Predictions of a model fitted to DFT for materials that may not exist:

Within ML-DFT (r2SCAN), amorphous Pt56Al44 oxide (remark: a learned potential made the glass) is found to have a static k value of 11.1.